Surrogate-model predictions

Calculations on diamond-structured carbon(001) covered by vanadium(110) with surrogate r²SCAN+rVV10 (remark: this method failed its lab check) yield a work of separation of 5.22 J/m2.
With surrogate r²SCAN+rVV10, we obtain for I4/mmm Y2BiO2(103) on Pm-3m NdCd(110) a work of separation of 1.43 J/m2.